Approximate values from a learned model for real and hypothetical materials (not first-principles results):

When Ca3Sr9Al4O16F4 (P422) (at 300 K) is calculated with ML-DFT (r2SCAN), the median lifetime of heat-carrying phonons is 1.40 ps. When LaPtP (lanthanum platinum phosphide) (P6₃/m, hexagonal) is calculated with ML-DFT (r2SCAN), the optical absorption per unit volume of a small spherical particle in water between 700 and 1350 nm is 4.73 μm²/μm³. We ran ML-r²SCAN+rVV10 on intermetallic SrCaBeBi₂ (Cmc2₁, orthorhombic) and found that its c-axis electron effective mass is 0.68 m0. We ran ML-DFT (r2SCAN) on intermetallic HfPt₅ (P6/mmm, hexagonal) and found that its ρ0λ product is 10.7 ×10⁻¹⁶ Ω m². We ran ML-r²SCAN+rVV10 on Sr₀.₄₅La₀.₃₆Zr₀.₁₉O₁.₃₇ glass (remark: a learned potential made the glass) and found that its average cation coordination is 5.97. When intermetallic CaPd₃Cu₂ (P4/mmm, tetragonal) is calculated with ML-DFT (r2SCAN), the 450 nm reflectance is 51.2 %. We ran ML-hybrid DFT (HSE06) on SrSb₂O₆ (P4₂/mnm, tetragonal) and found that its birefringence Δn is 0.068. When Ti2AlB2 (Immm) is calculated with ML-DFT (r2SCAN), the magnetic moment per atom is 0.000 μ_B/atom. When intermetallic SrLa₂Cu₂Al₇ (R3̄m, rhombohedral) is calculated with ML-DFT (r2SCAN), the root-mean-square Fermi velocity is 5.25 ×10⁵ m/s. When a neutral vacant nickel site (Va_Ni) in intermetallic SrNiAg₂ (P2₁/m, monoclinic) is calculated with ML-DFT (r2SCAN), the ΔM_tot per vacancy is 0.007 Bohr magnetons. We ran ML-DFT (r2SCAN) on intermetallic ScFeMgSn (F4̄3m, cubic) and found that its reflectance dip wavelength is 543 nm. We ran ML-DFT (r2SCAN) on Mg₂GaAg₂Bi₆Pd₄ (P3m1, trigonal) and found that its imaginary part of the relative permittivity at 633 nm is 23.8.